Machine-learning estimates, not calculations

| Compound | Space group | Case | Method | Remark | Result |
|---|---|---|---|---|---|
| wurtzite GaN | P63mc | In_Ga-Mn_i pair | surrogate HSE06 | shallow levels aren't counted | +3/+2 charge-state transition energy above the VBM 0.58 eV |
| HfZrO4 | Pc | Al on Zr's site next to interstitial Be, an ordered alloy | surrogate HSE06 | - | neutral binding energy 3.94 eV |
| Si | Fd-3m | interstitial Nb diffusion, diamond-cubic, charge +1 | ML-estimated HSE06 | - | migration enthalpy 2.03 eV |
| alpha-Al2O3 | R-3c, #167 | pair made of B at the Al position and the vanadium interstitial | ML-predicted HSE06 hybrid DFT | - | binding energy Eb (positive = bound) for B_Al (q = 0) + vanadium_i (q = -1) ⇌ (B_Al-vanadium_i) (q = -1) 2.81 eV |